Estimates from a network trained on simulations

| Formula | Theory | Remark | Predicted gap with tail states [eV] |
|---|---|---|---|
| a-SiO2–La2O3–SrO–TiO2 (48.2 mol% SiO2, 20.5 mol% La2O3, 16.9 mol% SrO, 14.5 mol% TiO2) | ML-r2SCAN meta-GGA | a learned potential made the glass | 3.68 |